A fitted model's guesses for known or invented materials (not first-principles results).

ML-DFT-r2SCAN run on crystalline Nb₃AlN₄ gate electrode on a-HfSiO₄ (remark: a learned potential made the glass) finished: unrelaxed work of separation = 1.5 J/m²
ML-DFT-r2SCAN run on crystalline Hf₃VC₄ gate electrode on a-ZrO₂ (remark: a learned potential made the glass) finished: unrelaxed work of separation = 2.1 J/m²
ML-DFT-r2SCAN run on Ti₃Ga gate electrode on a-HfO₂, with 4.5 interfacial O atoms per nm² (remark: a learned potential made the glass) finished: unrelaxed work of separation = 3.7 J/m²
ML-DFT-r2SCAN run on crystalline AlGaN₂ gate electrode on a-ZrO₂ (remark: a learned potential made the glass) finished: unrelaxed work of separation = 2.8 J/m²
ML-DFT-r2SCAN run on PdY gate electrode on a-HfO₂ (remark: a learned potential made the glass) finished: unrelaxed work of separation = 3.0 J/m²
ML-DFT-r2SCAN run on crystalline V₃Ir gate electrode on a-Al₂O₃, with 7 interfacial O atoms per nm² (remark: a learned potential made the glass) finished: unrelaxed work of separation = 2.3 J/m²
ML-DFT-r2SCAN run on NiPb on amorphous HfO2 with 4.5 O/nm² between them (remark: a learned potential made the glass) finished: unrelaxed work of separation = 1.7 J/m²
ML-DFT-r2SCAN run on Pt3Re on amorphous HfO2 (remark: a learned potential made the glass) finished: unrelaxed work of separation = 1.7 J/m²
ML-DFT-r2SCAN run on SrMo gate electrode on a-HfSiO₄, with 7 interfacial O atoms per nm² (remark: a learned potential made the glass) finished: unrelaxed work of separation = 2.2 J/m²
ML-DFT-r2SCAN run on crystalline NbIr gate electrode on a-HfO₂ (remark: a learned potential made the glass) finished: unrelaxed work of separation = 3.7 J/m²
ML-DFT-r2SCAN run on crystalline Ta₃YN₄ gate electrode on a-HfSiO₄, with 4.5 interfacial O atoms per nm² (remark: a learned potential made the glass) finished: unrelaxed work of separation = 3.1 J/m²
ML-DFT-r2SCAN run on Hf₃Cu gate electrode on a-Al₂O₃ (remark: a learned potential made the glass) finished: unrelaxed work of separation = 3.5 J/m²
ML-DFT-r2SCAN run on PtTa gate electrode on a-HfO₂, with 2 interfacial O atoms per nm² (remark: a learned potential made the glass) finished: unrelaxed work of separation = 3.5 J/m²
ML-DFT-r2SCAN run on Sr₃Ca gate electrode on a-Al₂O₃ (remark: a learned potential made the glass) finished: unrelaxed work of separation = 2.5 J/m²
ML-DFT-r2SCAN run on Lu₃Mg gate electrode on a-SiO₂ (remark: a learned potential made the glass) finished: unrelaxed work of separation = 3.1 J/m²
ML-DFT-r2SCAN run on largely disordered TiZr gate electrode on a-HfSiO₄, with 4.5 interfacial O atoms per nm² (remark: a learned potential made the glass) finished: unrelaxed work of separation = 2.6 J/m²
ML-DFT-r2SCAN run on TiTl on amorphous HfSiO4 (remark: a learned potential made the glass) finished: unrelaxed work of separation = 0.6 J/m²
ML-DFT-r2SCAN run on largely disordered SiV on amorphous ZrO2 with 2 O/nm² between them (remark: a learned potential made the glass) finished: unrelaxed work of separation = 2.7 J/m²
ML-DFT-r2SCAN run on ZnSi gate electrode on a-Al₂O₃ (remark: a learned potential made the glass) finished: unrelaxed work of separation = 1.2 J/m²
ML-DFT-r2SCAN run on NbTa gate electrode on a-HfO₂ (remark: a learned potential made the glass) finished: unrelaxed work of separation = 3.2 J/m²
ML-DFT-r2SCAN run on crystalline W₃Y gate electrode on a-HfO₂ (remark: a learned potential made the glass) finished: unrelaxed work of separation = 3.7 J/m²
ML-DFT-r2SCAN run on TaSb gate electrode on a-HfO₂ (remark: a learned potential made the glass) finished: unrelaxed work of separation = 0.4 J/m²
ML-DFT-r2SCAN run on crystalline La3Nb on amorphous Al2O3 with 2 O/nm² between them (remark: a learned potential made the glass) finished: unrelaxed work of separation = 3.5 J/m²
ML-DFT-r2SCAN run on Au₃V gate electrode on a-Al₂O₃ (remark: a learned potential made the glass) finished: unrelaxed work of separation = 0.8 J/m²